Dy₅Mg₆Si₁₀Ir₉ (space group Pmmn, orthorhombic); ML-r2SCAN meta-GGA; bulk modulus 141 GPa